Estimates, from a fitted model

# ML-estimated elastic constant c12 [gigapascals]; ML-estimated formation enthalpy [eV/atom]; ML-estimated atomic volume [Å^3]
Mn1.596Dy1.064Au5B2 is 103 -0.36 15.60
GaAsS4 is 2.06 -0.42 23.6
Eu4Rh is 16.4 -0.32 37.5
Lu0.8Sc0.2I is 22.7 -1.15 30.9
Mg5Ta2Ga9 is 55 -0.22 17.91
MgBa is 12.5 -0.09 41.3
Ag0.98Cu0.02 is 92 0.01 16.95
TmGaB2W2 is 118 -0.45 13.52
Os0.8Ru0.2 (space group P63/mmc, no. 194) is 221 -0.04 13.89
Al0.8Ce0.2 is 39.2 -0.39 20.6
V23C6 is 142 -0.32 11.76
ZrNi0.96Rh0.04Sn is 71 -0.76 18.97
Cs5Mn2F9 is 20.3 -2.99 21.6
CdRh is 126 -0.17 16.15
Ti0.85W0.15C0.91 is 133 -0.89 10.54